Estimates, from a fitted model

Columns: ML-estimated lattice component of the thermal conductivity [W/m·K]; ML-estimated total thermal conductivity [W/(m K)]; ML-estimated highest optical phonon frequency [cm⁻¹]
BaAg2Te2 0.498 0.46 137
Mg3As1.5Bi0.49Te0.0095S0.0005 1.14 1.5 291
La2.42Ca0.58Te4 1.19 0.8 179
EuAgGe 1.89 1.6 178
Im-3 Sm0.96Fe4P1.194As10.746 3.32 2.9 377
NaFe1.445As2Ru0.255 2.58 2.3 302
Eu0.96Fe3.6S0.4Sb11.94 1.43 1.4 268
YbBe0.04Zn1.96Sb2 2.22 1.9 230
Si2Ru 12.7 17 488
Pnma Na5In2P6 1.36 1.5 375
I41/acd NdAsS4 1.62 1.5 442
ZrInGe 4.75 16 241
Eu5In2O6 2.22 1.6 367
CoLiPt4 3.70 32 273
Im-3 Ce0.91Ni3.92Cu0.08Sb11.97 1.96 6.4 231
CsAsS 0.74 0.71 405
CdCuP 1.55 2.6 270
ZrAlRu2 11.2 34 302
La0.89Ru0.32Fe3.68As12.02 3.55 3.2 329
EuCaAs2 1.83 2.0 220
BaMg2As2 5.1 4.9 272
Pr0.02La0.98SiAu 3.37 4.8 294
CeMg2Ge2 3.70 2.5 289
Si2ZrS6 4.01 3.6 606